Surrogate-model predictions

With ML-r²SCAN+rVV10, we obtain for a Ba3P2O8 (0001) (R-3m)/MgO2H2 (0001) (P-3m1) stack a work of separation of 0.73 J/m².
With ML-r²SCAN+rVV10, we obtain for Pt3Sn (111) in contact with scheelite-structured LiYF4 (112) (remark: this method failed a lab check: a work of adhesion's change between two substrates) a work of separation of 0.45 J/m².
Calculations on a Rb2HgO2 (110) (I4/mmm)/Mg2PN3 (100) (Cmc2_1) stack with ML-r²SCAN+rVV10 yield a work of separation of 1.28 J/m².
With ML-r²SCAN+rVV10, we obtain for a VIr3 (110) (Pm-3m)/HfB2 (0001) (P6/mmm) stack a work of separation of 6.55 J/m².
With ML-r²SCAN+rVV10, we obtain for a NbP (103) (I4_1md)/PbTiO3 (100) (P4mm) stack (remark: this method failed a lab check: work of separation) a work of separation of 1.1 J/m².
Calculations on a La2SiO5 (100) (P2_1/c)/BN (110) (F-43m) stack with ML-r²SCAN+rVV10 yield a work of separation of 1.18 J/m².
With ML-r²SCAN+rVV10, we obtain for a BaNbO3 (100) (Pm-3m)/Te2SO7 (010) (Pmn2_1) stack (remark: this method failed a lab check: work of separation) a work of separation of 0.98 J/m².
Calculations on P63/mmc SrCuAs(10-10) on I4/mmm Pr2O2Te(103) with ML-r²SCAN+rVV10 yield a work of separation of 0.94 J/m².
Calculations on Fm-3m LiCl(100) on R-3m Sr3V2O8(01-12) with ML-r²SCAN+rVV10 yield a work of separation of 0.68 J/m².
With ML-r²SCAN+rVV10, we obtain for Fm-3m Co2FeAl(100) on P63/mmc Hf3Al3C5(0001) a work of separation of 3.95 J/m².
Calculations on an AlInN2 (100) (Pmc2_1) [wurtzite (11-20)]/Au2O3 (010) (Fdd2) stack with ML-r²SCAN+rVV10 yield a work of separation of 2.94 J/m².
With ML-r²SCAN+rVV10, we obtain for Pm-3m TiRu(100) on P63/mmc Tb(0001) a work of separation of 3.99 J/m².